# Output of a DFT surrogate for materials that may not exist

glassy cobalt-molybdenum (65 at.% Co and 35 at.% Mo); ML-DFT (r2SCAN) (remark: a learned potential made the glass); energy of formation from the elements: 0.2 eV per atom
CaRh2In in Fm-3m; ML-DFT (r2SCAN); electrical resistivity at 300 K: 7 μΩ-cm